Estimated by a model fitted to DFT

According to ML-r2SCAN+rVV10, V6C5(0001) on an In(101) substrate has a W_sep of 2.2 J/m2. According to ML-r2SCAN+rVV10, P42/mnm NiF2(110) on F-43m YNiSb(110) has a W_sep of 1.55 J/m2. At the ML-r2SCAN+rVV10 level, ZrPtGe(001) on a NdSb(100) substrate shows a W_sep of 1.92 J/m2. At the ML-r2SCAN+rVV10 level, PtF4(110) on an Ag2BaGeS4(100) substrate shows a W_sep of 1.11 J/m2. According to ML-r2SCAN+rVV10, Ag(110) on a MgB2(10-11) substrate has a W_sep of 1.85 J/m2. According to ML-r2SCAN+rVV10, the interface between TiN(001) and B-terminated VB2(0001) (remark: this method has passed no lab check, and failed one on pairs that react) has a W_sep of 2.61 J/m2. According to ML-r2SCAN+rVV10, P4/nmm ZrS(001) on Pm-3m TbZn(100) has a W_sep of 2.28 J/m2. At the ML-r2SCAN+rVV10 level, LiPd(10-10) on a Pt2Si(100) substrate shows a W_sep of 3.14 J/m2. At the ML-r2SCAN+rVV10 level, Pm-3m Cu3Au(111) on P212121 GeF2(101) (remark: this method failed a lab check: work of separation) shows a W_sep of 0.69 J/m2. At the ML-r2SCAN+rVV10 level, V2O5(001) on a Ba2NF(0001) substrate shows a W_sep of 1.13 J/m2. At the ML-r2SCAN+rVV10 level, HfW2(111) on a HoMg(100) substrate shows a W_sep of 3.74 J/m2. According to ML-r2SCAN+rVV10, Fm-3m VH2(110) on I4/mmm Rb2HgO2(001) (remark: this method failed a lab check: work of separation) has a W_sep of 0.26 J/m2. According to ML-r2SCAN+rVV10, Im-3m Cs(110) on P4/nmm CuMnAs(001) has a W_sep of 0.94 J/m2. According to ML-r2SCAN+rVV10, P6222 NbSi2(0001) on P-3m1 MgO2H2(0001) (remark: this method failed a lab check: work of separation) has a W_sep of 0.51 J/m2. At the ML-r2SCAN+rVV10 level, TiO2(100) (P42/mnm) on a Mg2V2O7(001) substrate shows a W_sep of 0.75 J/m2. According to ML-r2SCAN+rVV10, ZrB2(10-11) on an Ag2SiS3(001) substrate (remark: this method failed a lab check: work of separation) has a W_sep of 1.6 J/m2. At the ML-r2SCAN+rVV10 level, Pm-3m TmIn3(110) on C2/c Lu2SiO5(20-1) (remark: this method failed a lab check: work of separation) shows a W_sep of 1.31 J/m2. According to ML-r2SCAN+rVV10, Fm-3m AgCl(100) on Fm-3m LuN(100) has a W_sep of 0.89 J/m2. According to ML-r2SCAN+rVV10, P6/mmm NbB2(10-11) on P4/nmm PrOCl(001) (remark: this method failed a lab check: work of separation) has a W_sep of 0.45 J/m2. At the ML-r2SCAN+rVV10 level, InTe(111) on a VH2(110) substrate shows a W_sep of 1.08 J/m2. At the ML-r2SCAN+rVV10 level, MnPt(001) on a Pt(100) substrate shows a W_sep of 6.03 J/m2. According to ML-r2SCAN+rVV10, δ-NbN(100) on a CsPbF3(110) substrate (remark: this method failed a lab check: work of separation) has a W_sep of 0.86 J/m2. At the ML-r2SCAN+rVV10 level, ZrB2(10-11) on a CdTe(111)B substrate (remark: this method failed a lab check: work of separation) shows a W_sep of 1.46 J/m2. At the ML-r2SCAN+rVV10 level, fcc Co(110) on a Ba2Nb5O9(001) substrate shows a W_sep of 2.02 J/m2. According to ML-r2SCAN+rVV10, MgCl2(0001) on a SiC2N4(111) substrate has a W_sep of 0.33 J/m2. According to ML-r2SCAN+rVV10, Pmmn TaNi3(010) on P6222 NbGe2(0001) has a W_sep of 4.16 J/m2. According to ML-r2SCAN+rVV10, Mo2N(001) on a Cr(100) substrate has a W_sep of 4.6 J/m2. At the ML-r2SCAN+rVV10 level, NbRuSb(110) on a MgSc2S4(110) substrate shows a W_sep of 1.54 J/m2. According to ML-r2SCAN+rVV10, Al(100) on a Ba2ZnSb2(010) substrate (remark: this method failed a lab check: work of separation) has a W_sep of 0.74 J/m2. At the ML-r2SCAN+rVV10 level, the interface between Rh(111) and GaN(11−20) (remark: this method failed its lab check) shows a W_sep of 2.43 J/m2. According to ML-r2SCAN+rVV10, WN(0001) on a Co2Si(001) substrate has a W_sep of 6.39 J/m2. At the ML-r2SCAN+rVV10 level, Pd2Si(11-21) on a tetragonal MoO2(101) substrate shows a W_sep of 2.15 J/m2.